Machine-learning estimates, not calculations

Q: What does surrogate HSE06 hybrid DFT give for a pair made of substitutional boron on the hafnium site and substitutional scandium on the hafnium site in HfO2 (hafnium(IV) oxide) in Pca2_1?
A: The pair binding energy (energy released on pairing) for (B(Hf)–Sc(Hf))[-3] formed from B(Hf)[-2] + Sc(Hf)[-1] is -0.11 eV.

Q: What does ML-HSE06 hybrid DFT give for Sc on Ga's site next to interstitial Cr in wurtzite GaN in P63mc?
A: The pair binding energy (energy released on pairing) for neutral pair from neutral constituents is 0.41 eV.

Task: estimate the ML-predicted HSE06 hybrid DFT result for a pair made of substitutional niobium on the gallium site and substitutional zinc on the gallium site in β-gallium sesquioxide.
Answer: pair binding energy (energy released on pairing) for (Nb(Ga)–Zn(Ga))[+1] formed from Nb(Ga)[+2] + Zn(Ga)[-1] 1.07 eV

Task: estimate the surrogate HSE06 hybrid DFT result for a pair made of substitutional lithium on the silicon site and interstitial silicon in alpha-quartz silicon(IV) oxide in P3_221.
Answer: pair binding energy (energy released on pairing) for (Li(Si)–Si(i))[-1] formed from Li(Si)[-3] + Si(i)[+2] 6.7 eV